Approximate values: calculated results with some random noise added.

Question: For substitutional Pb on Ge or Si sites at the Ge/Si(110) interface (1.59×10¹⁴ per cm²), what is the interfacial segregation energy (Ge bulk reference) in approximate r2SCAN? Answer: 0.0 eV.
For a pair made of a fluorine atom occupying an oxygen lattice site and a missing oxygen atom in sinoite (Si2N2O), we find the approximate HSE06 (+1/−1) level relative to the valence band maximum to be 3.5 eV.
If you need the highest solute-jump saddle-point energy Esp for the silicon–vacancy pair moving on the gallium sublattice in β-Ga2O3 (-2 charge state) (remark: r2SCAN's barrier changed by +0.40 eV from the smaller supercell to the larger, so it may not be converged in the cell's size), approximate HSE06 gives 3.3 eV.
The CBO (β-AlIn0.5Ga0.5O3 − β-AlGaO3) obtained with approximate dielectric-dependent hybrid with spin–orbit coupling for a β-AlGaO3/β-AlGa0.5In0.5O3 heterostructure grown on β-Al1.25In0.25Ga0.5O3(−201) is -0.5 eV.
If you need the grain boundary segregation energy for the lowest-energy site for Ni with Sn in solid solution (400 K), approximate r2SCAN gives -1.0 eV.
